* Sc₅NbSe₆O₂₈ in Fdd2, #43, V_O⁰, oxygen chemical potential at its upper limit: ML-DFT (r2SCAN) formation energy 1.08 eV
* Y₄VN₄ in I4/m, #87, Vac_N⁰, nitrogen chemical potential at its upper limit: ML-DFT (r2SCAN) formation energy 3.96 eV
* Ba₇Ta₈O₂₄ in P-3m1, #164, V_O⁰, oxygen chemical potential at its upper limit: ML-DFT (r2SCAN) formation energy 6.75 eV
* orthorhombic perovskite CaOsO₃, V_O⁰, oxygen chemical potential at its upper limit: ML-DFT (r2SCAN) formation energy 4.16 eV
* NbIBrCl2 in Immm, neutral Cl vacancy, Cl-rich: ML-r2SCAN+rVV10 formation energy 2.91 eV
* ScGaGe in Cmcm, #63, V_Sc⁰, scandium chemical potential at its upper limit: ML-DFT (r2SCAN) formation energy 2.70 eV
* SbO2 in C2/c, neutral O vacancy, O-rich: ML-r2SCAN0 formation energy 2.97 eV
* CaAl₂ThO₆ in Pmn2₁, #31, V_Al⁰, aluminum chemical potential at its upper limit: ML-r2SCAN+U formation energy 12.93 eV
* ZnBe₂Si₃N₆ in C222, #21, V_N⁰, nitrogen chemical potential at its upper limit: ML-DFT (r2SCAN) formation energy 5.24 eV
* RuB₂₆N₂₇ in Cm, #8, V_N⁰, nitrogen chemical potential at its upper limit: ML-DFT (r2SCAN) formation energy 4.65 eV
* Cu₂GaAlO₂S₂ in C2, #5, V_Cu⁰, copper chemical potential at its upper limit: ML-DFT (r2SCAN) formation energy -0.06 eV
* double perovskite Sr₂NiMoO₆ in I4/m, #87, V_Ni⁰, nickel chemical potential at its upper limit: ML-r2SCAN+U formation energy 4.61 eV
* Sc₃Rh₂Ir in P-3m1, #164, V_Rh⁰, rhodium chemical potential at its upper limit: ML-DFT (r2SCAN) formation energy 2.09 eV
* K₂NaAlGeS₅ in P1, #1, V_S⁰, sulfur chemical potential at its upper limit: ML-r2SCAN+rVV10 formation energy 1.76 eV
* NdSn₂Cr₅O₁₂ in Immm, #71, V_O⁰, oxygen chemical potential at its upper limit: ML-DFT (r2SCAN) formation energy 4.30 eV
* Ga₁₂C₃N₈ in R3m, #160, V_N⁰, nitrogen chemical potential at its upper limit: ML-DFT (r2SCAN) formation energy 2.27 eV
* InIr₂S₄ in Fd-3m, #227, V_Ir⁰, iridium chemical potential at its upper limit: ML-DFT (r2SCAN) formation energy 0.16 eV
* Mg2Be2Te3Se in P-4m2, neutral Te vacancy, Te-rich: ML-DFT (r2SCAN) formation energy 3.92 eV
* Zn₈Bi₁₅O₂₉(PO₄) in Pm, #6, V_O⁰, oxygen chemical potential at its upper limit: ML-r2SCAN+U formation energy 2.57 eV
* MgScTi₂Au₂ in Cm, #8, V_Ti⁰, titanium chemical potential at its upper limit: ML-DFT (r2SCAN) formation energy 1.70 eV
* La₄Cr₈Fe₂₃Au in P-3, #147, V_Fe⁰, iron chemical potential at its upper limit: ML-DFT (r2SCAN) formation energy 1.27 eV
* AgScSnS₄ in P4₃22, #95, V_S⁰, sulfur chemical potential at its upper limit: ML-DFT (r2SCAN) formation energy 1.84 eV
* CaCdS₂ in P3m1, #156, V_S⁰, sulfur chemical potential at its upper limit: ML-r2SCAN+rVV10 formation energy 3.00 eV
* Ce₄ZrO₁₀ in R-3m, #166, V_O⁰, oxygen chemical potential at its upper limit: ML-DFT (r2SCAN) formation energy 3.59 eV
* MgAgHg in I4mm, #107, V_Mg⁰, magnesium chemical potential at its upper limit: ML-DFT (r2SCAN) formation energy 0.97 eV
* Cs₃CuWSeS₄ in P2₁/m, #11, V_S⁰, sulfur chemical potential at its upper limit: ML-r2SCAN+rVV10 formation energy 3.12 eV
* Tl₂Cr₃O₁₂ in Pbcn, #60, V_O⁰, oxygen chemical potential at its upper limit: ML-DFT (r2SCAN) formation energy 1.87 eV
* MgV₄As₅ in I4/m, #87, Vac_As⁰, arsenic chemical potential at its upper limit: ML-DFT (r2SCAN) formation energy 2.31 eV
* Mg₂MnPt₅B₂ in P4/mbm, #127, V_Pt⁰, platinum chemical potential at its upper limit: ML-DFT (r2SCAN) formation energy 1.88 eV
* NaInTe₂ in I-42d, #122, V_Na⁰, sodium chemical potential at its upper limit: ML-DFT (r2SCAN) formation energy 2.51 eV
* LuPt₅Si in P4/mmm, #123, V_Pt⁰, platinum chemical potential at its upper limit: ML-DFT (r2SCAN) formation energy 1.35 eV
* Na₃ZrPd₃S₄ in P-43m, #215, V_S⁰, sulfur chemical potential at its upper limit: ML-DFT (r2SCAN) formation energy 2.83 eV